formula, theory, interface energy [J/m²]
Hf2Au/Ge(100) stack, ML-DFT-r2SCAN, 0.4
ErAs/ZnSe(001) stack, ML-DFT-r2SCAN, -0.2
HfZn2/Cd2SeTe(110) stack, ML-DFT-r2SCAN, 0.4
La3Sn7/SiGe(100) stack, ML-DFT-r2SCAN, 0.4
Au3In on Ga2AsSb(001), ML-DFT-r2SCAN, 0.3
Ni2In3/c-BN(001) stack, ML-DFT-r2SCAN, 5.0
HfN on InAs(001), ML-DFT-r2SCAN, 1.1
Pt3Ga/c-BN(001) stack, ML-DFT-r2SCAN, 4.2